Surrogate-model predictions

Compound & Space group & System & Theory & Result \\
\hline
quartz-type GeO2 & - & C_Ge-Mg_Ge pair & ML-HSE06 & binding energy when E_F lies at the conduction band's bottom 0.67 eV \\
α-quartz SiO2 & P3221 & extra O atom between lattice sites directly beside the F-on-O substitution & ML-estimated HSE06 & Fermi-level-dependent binding energy at the valence band's top -0.41 eV \\
crystalline InGaZnO4, with Ga and Zn ordered in rows & - & B on Ga's site next to Be on In's site & ML-estimated HSE06 & binding energy of the pair in charge state 0 0.21 eV \\
theta-Al2O3 & C2/m & complex of a N atom occupying an O site and Y substituting for Al & surrogate HSE06 & binding energy of the complex formed via N_O(+3) + Y_Al(0) → N_O–Y_Al(+3) 0.39 eV \\
alpha-SnO & P4/nmm & nearest-neighbor pair of a Fe atom at an interstitial site and a missing O atom & ML-predicted HSE06 & binding energy of the +2 complex 1.03 eV \\
molybdenite (MoS2) & P63/mmc & nearest-neighbor pair of a nitrogen atom occupying a sulfur site and silver at a molybdenum site & estimated HSE06 & binding energy of the complex formed via Ag_Mo(0) + N_S(-1) → Ag_Mo–N_S(-1) 0.39 eV \\
sinoite (Si2N2O) & - & F on O's site next to S on N's site & ML-estimated HSE06 & energy released by the reaction F_O(-1) + S_N(-1) → F_O–S_N(-2) 0.08 eV \\
hexagonal La2O3 & P-3m1 & C on La's site next to interstitial vanadium (V, which isn't a vacancy) & estimated HSE06 hybrid DFT & binding energy (positive if they attract) (C_La(+1) + vanadium_i(+3) → C_La–vanadium_i(+4)) 1.52 eV \\
wurtzite GaN & - & Y at a site normally held by Ga with one Y atom in place of a host Ga atom as its nearest neighbour & ML-HSE06 & binding energy associated with Y_Ga(0) + Y_Ga(0) → Y_Ga–Y_Ga(0) -0.11 eV \\
wurtzite AlN & P63mc & Nb atom occupying an Al site paired with P substituting for N & estimated HSE06 & complex binding energy, Nb_Al(+1) + P_N(0) → Nb_Al–P_N(+1) 0.51 eV \\
cubic Sc2O3 & Ia-3 & Sr_Sc substitutional defect adjacent to an extra Cu atom between lattice sites & ML-estimated HSE06 & binding energy (positive if they attract) (Fermi level at the conduction band's bottom) 0.03 eV \\
cubic BAs & F-43m & nearest-neighbor pair of lanthanum in place of one boron atom and lanthanum in place of one boron atom & ML-predicted HSE06 & binding energy in the neutral charge state -0.1 eV \\
rutile SnO2 & - & nearest-neighbor pair of tellurium replacing an oxygen atom and indium replacing a tin atom & ML-HSE06 & binding energy at E_F = the valence band's top 2.34 eV \\
silicon & - & one Fe atom in an interstitial position directly beside Bi at a site normally held by Si & ML-HSE06 & binding energy (positive if they attract) (Bi_Si(+1) + Fe_i(+1) → Bi_Si–Fe_i(+2)) -0.37 eV \\
In0.5Ga0.5As, with In and Ga in alternate (001) planes (the real alloy is mostly random) & - & Be at a site normally held by In in the first coordination shell of a single O interstitial & ML-predicted HSE06 & defect-pair binding energy for Be_In(-1) + O_i(0) → Be_In–O_i(-1) 0.45 eV \\
β-Ga2O3 & - & Ag on Ga's site next to Al on Ga's site & ML-predicted HSE06 & binding energy (positive if they attract) (Ag_Ga(0) + Al_Ga(0) → Ag_Ga–Al_Ga(0)) 0.07 eV \\